Surrogate-model predictions

A complex of N replacing a B atom and interstitial Li in BN [F-43m] was studied in surrogate HSE06, where its binding energy in the neutral charge state equals 3.29 eV.
The nearest-neighbour configuration of Be substituting for La and Fe occupying one Al site in rhombohedral LaAlO3 was studied in ML-HSE06, where its pair binding energy at total charge +2 equals 0.67 eV.
A complex of a Mo_Zr substitution and Si on the Zr site in monoclinic ZrO2 [P21/c] was studied in surrogate HSE06, where its charge-conserving binding energy for Mo_Zr(0) + Si_Zr(0) → Mo_Zr–Si_Zr(0) equals 0.12 eV.
The Be_Ga-Mn_i complex in CuAu-I ordered InGaAs2 (an ordered alloy) was studied in ML-HSE06, where its binding energy (attraction positive) for Be_Ga(-1) + Mn_i(+1) → Be_Ga–Mn_i(0) equals 0.63 eV.
Within ML-estimated HSE06, a K atom at an interstitial site beside Cd in place of one In atom in zinc-blende InP [F-43m] is found to have a charge-conserving binding energy for Cd_In(-1) + K_i(+1) → Cd_In–K_i(0) of 0.45 eV.
Within ML-estimated HSE06, a complex of the Y-on-La substitution and substitutional B on the La site at nearest-neighbour separation in hexagonal La2O3 is found to have a binding energy (positive if they attract) (Fermi level at mid-gap) of 0.22 eV.
An In atom at an interstitial site next to interstitial K in bixbyite In2O3 was studied in ML-predicted HSE06, where its stabilization energy of the pair in In_i(+1) + K_i(+1) → In_i–K_i(+2) equals -0.21 eV.
The Ga_i-H_i pair in wurtzite GaN was studied in ML-estimated HSE06, where its pair binding energy at total charge +4 equals -0.98 eV.
N substituting for O paired with Sr in place of one Zn atom in InGaZnO4 [P2/m] (an ordered alloy) was studied in ML-HSE06, where its pair binding energy for a Fermi level at the conduction band's bottom equals -0.2 eV.
A complex of an interstitial vanadium atom and a substitutional In impurity in germanium-I was studied in estimated DFT-HSE06, where its complex binding energy (positive = bound) for neutral pair from neutral constituents equals 1.2 eV.
Substitutional Ga on the Zn sublattice next to a Ni atom at an interstitial site in wurtzite ZnO [P63mc] was studied in ML-HSE06, where its binding energy (positive if they attract) (Fermi level at the valence band's top) equals -1.23 eV.
The Br_O-S_O pair in β-Ga2O3 was studied in surrogate HSE06, where its pair binding energy (Br_O(+1) + S_O(0) → Br_O–S_O(+1)) equals 0.06 eV.
Within surrogate HSE06, a complex of As replacing an O atom and substitutional Sc on the Si sublattice in α-quartz SiO2 is found to have a binding energy (positive if they attract) (As_O(+3) + Sc_Si(+1) → As_O–Sc_Si(+4)) of 5.63 eV.
Within ML-HSE06, a nearest-neighbor pair of interstitial fluorine and a C_O substitution in α-Al2O3 [R-3c] is found to have a complex binding energy for total charge -1 of 1.23 eV.
Within ML-predicted HSE06, the first-neighbour pair formed by the Pt_C substitutional defect and the V_C defect in diamond is found to have a binding energy (positive if they attract) (Pt_C(-1) + v_C(-1) → Pt_C–v_C(-2)) of 8.16 eV.
F on S's site next to Lu on Mo's site in 2H-MoS2 was studied in ML-predicted HSE06, where its binding energy (positive if they attract) (between neutral defects) equals 1.87 eV.
Within ML-HSE06, Ga on Zr's site next to Si on O's site in Hf0.5Zr0.5O2 in hafnia's polar orthorhombic form, with Hf and Zr in alternate (001) planes is found to have a binding energy (positive if they attract) (Ga_Zr(-1) + Si_O(+4) → Ga_Zr–Si_O(+3)) of 2.83 eV.
Within estimated HSE06, As at a C site paired with substitutional Pt on the Si sublattice in 4H-SiC is found to have a fixed-charge binding energy for As_C(+1) + Pt_Si(-2) → As_C–Pt_Si(-1) of 1.52 eV.
An interstitial K atom directly beside Ca occupying one Ce site in fluorite CeO2 was studied in ML-HSE06, where its energy gain upon Ca_Ce(-2) + K_i(+1) → Ca_Ce–K_i(-1) equals 0.72 eV.
Within ML-estimated HSE06, C on O's site next to Ge on Ti's site in anatase TiO2 is found to have an association energy for C_O(+1) + Ge_Ti(0) → C_O–Ge_Ti(+1) of 0.63 eV.
A Ni interstitial beside Mg at a Ge site in tetragonal GeO2 was studied in surrogate HSE06, where its binding energy (positive if they attract) (Mg_Ge(-2) + Ni_i(+2) → Mg_Ge–Ni_i(0)) equals 2.47 eV.
A complex of Fe substituting for Ga and an O atom at an interstitial site in zinc-blende GaAs [F-43m] was studied in ML-HSE06, where its complex binding energy with E_F at the valence band's top equals 0.18 eV.
A single Br atom replacing N and Mn on the Al sublattice on neighbouring sites in wurtzite AlN was studied in ML-HSE06, where its binding energy (positive if they attract) (Br_N(+2) + Mn_Al(+1) → Br_N–Mn_Al(+3)) equals -0.62 eV.
Within ML-HSE06, the Be_Cd-N_Te pair in zinc-blende CdTe [F-43m] is found to have an equilibrium binding energy at the valence band's top of -0.21 eV.
Hf on Mg's site next to Na on Mg's site in rock-salt MgO was studied in ML-estimated HSE06, where its binding energy (positive if they attract) (Fermi level at the conduction band's bottom) equals 0.18 eV.
Within estimated HSE06, the H_i-Li_i complex in zinc-blende ZnS is found to have a complex binding energy, H_i(-1) + Li_i(+1) → H_i–Li_i(0) of 1.09 eV.
The 1NN complex of one Ge atom in place of a host Si atom with Pd on the Si sublattice in diamond cubic Si was studied in surrogate HSE06, where its complex binding energy with E_F at the valence band's top equals 0.04 eV.
W on Y's site next to a vacancy of Y in bixbyite Y2O3 was studied in ML-predicted HSE06, where its energy gain upon W_Y(+2) + v_Y(-3) → W_Y–v_Y(-1) equals 2.09 eV.
Si on the Hf site beside Nb replacing a Hf atom in polar orthorhombic HfO2 was studied in ML-estimated HSE06, where its pair binding energy (Nb_Hf(+1) + Si_Hf(+1) → Nb_Hf–Si_Hf(+2)) equals 0.24 eV.
Within estimated HSE06, the Fe_Ga-P_i complex in zinc-blende GaP is found to have a binding energy (positive if they attract) (Fe_Ga(-1) + P_i(-1) → Fe_Ga–P_i(-2)) of 0.3 eV.
An extra H atom between lattice sites as a nearest neighbour of C at an interstitial site in SiGe, ordered as zinc blende (the real alloy is random) was studied in surrogate HSE06, where its charge-conserving binding energy for C_i(0) + H_i(-1) → C_i–H_i(-1) equals 1.63 eV.
Within ML-predicted HSE06, F substituting for O beside As replacing a Be atom in α-BeO is found to have a pair binding energy (As_Be(-1) + F_O(+1) → As_Be–F_O(0)) of 2.4 eV.